Estimates, from a fitted model

Columns: ML-estimated work function [eV]; ML-estimated formation enthalpy [eV atom⁻¹]; ML-estimated Debye temperature [K]; ML-estimated room-temperature thermal conductivity [W/(m K)]; ML-estimated Hill shear modulus [GPa]
Fe2.397Cd0.0588Mn0.5292S4: 5.1 -0.62 370 3.81 38
Si0.61Ge0.39: 4.9 -0.05 490 73 61
Yb3Cr4Sb11: 4.2 -0.45 220 3.69 34
Zn0.81Ge1.19N2 (P63mc): 5.2 -0.39 580 26.3 100
CuC0.952Br0.03N0.952O0.97: 5.3 -0.30 210 1.80 8
Ta3Pd: 4.4 -0.19 270 9.2 90
IrMn7: 4.6 -0.14 400 10.8 80
NaSb2Fe2: 3.2 -0.16 200 2.95 16